Machine-learning estimates, not calculations

According to surrogate r2SCAN+rVV10, Co$_{2}$MnSi(111)/TaAs(103) has a work of separation of 3.36 J/m^2.
At the surrogate r2SCAN+rVV10 level, P21/c Pd7Se2(001) on P3121 BeF2(10-10) (remark: this method failed a lab check: work of separation) shows a work of separation of 0.48 J/m^2.
According to surrogate r2SCAN+rVV10, Mn$_{3}$Ga(001)/Zn$_{2}$SnO$_{4}$(001) [spinel (100)] (remark: this method failed a lab check: work of separation) has a work of separation of 2.23 J/m^2.
According to surrogate r2SCAN+rVV10, V$_{2}$B$_{3}$(010)/Ti$_{3}$SiC$_{2}$(10$\bar{1}$2) has a work of separation of 4.44 J/m^2.
According to surrogate r2SCAN+rVV10, Al(001) on Hf-ended SrHfO3(101) (orthorhombic perovskite structure) (remark: this method failed a lab check: a work of adhesion's change between two substrates) has a work of separation of 1.48 J/m^2.
At the surrogate r2SCAN+rVV10 level, HfIr$_{3}$(100)/SnF$_{4}$(001) (remark: this method failed a lab check: work of separation) shows a work of separation of 1.58 J/m^2.
According to surrogate r2SCAN+rVV10, Cu(100)/CsCl(100) (remark: this method failed a lab check: work of separation) has a work of separation of 0.54 J/m^2.
At the surrogate r2SCAN+rVV10 level, Ag$_{2}$MoO$_{4}$(111)/BAs(111)B shows a work of separation of 1.57 J/m^2.
At the surrogate r2SCAN+rVV10 level, Au(001) on NiSi(111) (MnP structure) (remark: this method has passed no lab check, and failed one on pairs that react) shows a work of separation of 2.55 J/m^2.
At the surrogate r2SCAN+rVV10 level, CuSbS$_{2}$(001)/ScAlN$_{2}$(100) [wurtzite (11-20)] shows a work of separation of 1.02 J/m^2.
At the surrogate r2SCAN+rVV10 level, Ra(100)/SrCO$_{3}$(101) (remark: this method failed a lab check: work of separation) shows a work of separation of 0.6 J/m^2.
At the surrogate r2SCAN+rVV10 level, Ag(111)/Ba$_{2}$In$_{2}$O$_{5}$(100) (remark: this method failed a lab check: work of separation) shows a work of separation of 1.11 J/m^2.